Provenance: each value below was estimated by a machine-learned model emulating the named method, and none was calculated or measured. Some random noise has been added.

For an interstitial Hf atom adjacent to O on a host lattice site in Si (Fd-3m), we find the estimated HSE06 pair binding strength (energy by which the neutral pair lies below its separate neutral constituents) to be about 2.86 eV.
Estimated r2SCAN puts the segregation energy (negative when the best interface site is more stable than a site inside the semiconductor) for the Ti2Ga3 (relaxed from COD 1522704)/Si(111) heterointerface hosting a single F interstitial (remark: an idealized interface) at -1.8 eV.
Modelling the 1NN complex of the Hf_Ga substitutional defect with a single Ti interstitial in GaP (F-43m) with estimated HSE06, one finds that the pair dissociation energy (energy needed to split the neutral pair into isolated neutral defects) is about 0.9 eV.
The estimated r2SCAN result for the relaxed work of separation (impurity left on the energetically preferred surface) of Rh(111) bonded to Al2O3(0001) (corundum structure) with an amount of Cl equivalent to 0.62 ML in between (remark: not checked against measurements) is about 0.50 J/m2.
System: a vacancy with two N on neighbouring lattice sites in Ge with an interstitial Al atom attached (remark: all defects neutral); functional: estimated HSE06; binding energy of the added interstitial: 4.5 eV.
Our estimated r2SCAN estimate of the bulk-to-interface transfer energy (dopant energy at the best interface site minus that in the semiconductor) for a single Cl interstitial at the interface of amorphous Al0.7Ca0.3O1.35 on SiGe3(001) (remark: an idealized interface; a learned potential made the glass) is -2.98 eV.
Estimated binding energy (drop in energy from two distant neutral defects to one neutral pair) for interstitial Ag in the first coordination shell of As at a site normally held by La in La2O3 (P-3m1) (estimated HSE06): about 2.06 eV.
For B substituting for Si next to interstitial Nb in SiGe, ordered as zinc blende (the real alloy is random), estimated HSE06 gives the association energy (energy released on pairing, with all species neutral) as 1.45 eV.
